Neural-network predictions for possibly hypothetical materials.

Ge₃SSc₆Se₂ (C2/m), neutral S vacancy, in the sulfur-rich limit
functional: ML-r2SCAN
formation enthalpy: 5.0 eV

CuSnY (Pnma), neutral Sn vacancy, in the tin-rich limit
functional: ML-r2SCAN
formation enthalpy: 3.2 eV

SiTe₂ (silicon ditelluride) (I4̄), neutral Si vacancy, in the silicon-rich limit
functional: ML-r²SCAN+rVV10
formation enthalpy: 1.5 eV

CaSe₂W (P6̄m2), neutral Se vacancy, in the selenium-rich limit
functional: ML-r²SCAN+rVV10
formation enthalpy: 3.8 eV

Mo₁₉Si₅V₆Zn (Cm), neutral Mo vacancy, in the molybdenum-rich limit
functional: ML-r2SCAN
formation enthalpy: 2.0 eV

N₂Si₂Te (Cmc2₁), neutral N vacancy, in the nitrogen-rich limit
functional: ML-r2SCAN
formation enthalpy: 4.5 eV

FeIr₃ (Pm3̄m), neutral Ir vacancy, in the iridium-rich limit
functional: ML-r2SCAN
formation enthalpy: 1.8 eV

Al₈C₇Si (C2), neutral Al vacancy, in the aluminum-rich limit
functional: ML-r2SCAN
formation enthalpy: 4.2 eV